All results below come from a machine-learned surrogate that estimates what the named method would give; none is a calculation or measurement. Some random noise has been added.

We report the ML-HSE06 complex binding energy (sum of the two neutral formation energies minus that of the neutral pair) for the nearest-neighbour pair of P at a site normally held by O and Sn at a site normally held by Cu in Cu2O (Pn-3m) as 0.8 eV.
We consider TiO2(110) (rutile structure) coated with Ru(0001), with 9.1e14 N atoms per square centimetre at the boundary (remark: this method failed a lab check: a work of adhesion's change between two substrates), for which the ML-r2SCAN+rVV10 work of separation after relaxation is 0.56 J/m2.
The ML-HSE06 prediction for the defect-pair binding energy (all species neutral, positive for attraction) of a complex of Zr occupying one Si site and Al occupying one Si site at nearest-neighbour separation in SiGe is about 0.56 eV.
What does ML-HSE06 give for the pair stabilization energy (energy saved by combining two neutral defects into a neutral complex) of Ru at an interstitial site and substitutional Li on neighbouring sites in silicon? 2.94 eV.
In ML-HSE06, the binding energy (drop in energy from two distant neutral defects to one neutral pair) associated with the nearest-neighbour configuration of one Ni atom in an interstitial position and Al at a site normally held by Ge in germanium is 1.2 eV.
With the ML-HSE06 functional, the pairwise binding energy for the Cl-on-F substitution in the first coordination shell of an extra Zr atom between lattice sites in fluorite CaF2 (remark: all defects neutral) works out to about -0.5 eV.
